Surrogate-model predictions for materials that may not exist (not calculations)

ML-HSE predicts that PTi2O6 (P42/mnm, No. 136) has a formation energy from the elements of -2.73 eV/atom. ML-r²SCAN gives Be3Pd4Sc (Im-3m, No. 229) a rigidity modulus of 40.2 GPa.